Estimates from a network trained on simulations for known or invented materials

In2CoP3 [P-4m2, no. 115], (001) facet / ML-r2SCAN / γ_surf: 0.80 J m⁻²
Ti2RuPb [Fm-3m], (110) surface / ML-r2SCAN / γ_surf: 0.86 J m⁻²